Crystal, Symmetry, System, Method, Remark, Result
Ca2Hf3S8, Pbam, (201) face, ML-r2SCAN+rVV10, -, ionization energy 6.0 eV
LiGeBO4, I-4, substitutional Be on the B site (Be_B), ML-r2SCAN with HSE06 band edges, further charges may be stable, transition level above valence band (0/-1) 2.0 eV
HfRu4Ga3, P-4m2, -, ML-HSE06, -, estimated band gap 0.0 eV
Ca3HoPd4, P4/mmm, "interchange of one Pd atom and one Ho atom, charge: 0", ML-r²SCAN, -, energy to exchange two nearby atoms 2.3 eV
MgNiSn4, R32, "neutral Sn vacancy (V_Sn), tin chemical potential at its upper limit", ML-r²SCAN, -, defect formation energy 0.4 eV
BaAgZnO3, Cmc21, -, ML-r²SCAN, -, estimated band gap 0.1 eV
KGaOS, Cmc21, (010) face, ML-r2SCAN+rVV10, -, ionization energy 4.8 eV
Mg2MnTeO6, R3, -, ML-r2SCAN+U, -, energy of formation -2.2 eV/atom
amorphous SiO2–HfO2 dielectric stack incorporating a layer of In–Ta–O with cation fractions of 50% In and 50% Ta, -, -, ML-r²SCAN, a learned potential made the glass; this method failed a lab check; the HfO2 is largely crystalline, threshold shift -0.12 V
CsK4Rb3Tl4I6Cl6, C2/m, -, ML-r2SCAN+rVV10, -, energy of formation -1.6 eV/atom
Ba in Al at 800 K, -, -, ML-r²SCAN, -, free energy of segregation to grain boundaries -2.2 eV
LaY, Pm-3m, "interstitial Y (Y_i) diffusion, path: the easiest", ML-r2SCAN on a learned potential's paths, -, migration barrier 0.2 eV
Be8CoCu3NiPt3, I4/mmm, -, ML-r²SCAN, -, shear modulus 91 GPa
SrGa2S4, Fddd, S antisite on the Ga site (S_Ga), ML-HSE06, further charges may be stable, transition level above valence band (0/-1) 1.8 eV
In0.8125Ga0.1875P/In0.25Al0.75As0.75Sb0.25 on InP(110), -, -, ML-HSE06+SOC, this method failed a lab check, hole barrier from the first layer into the second -0.3 eV
Li2TlHgBr6, R-3, -, ML-r2SCAN+U+rVV10, -, mean electron mass 0.9 m_e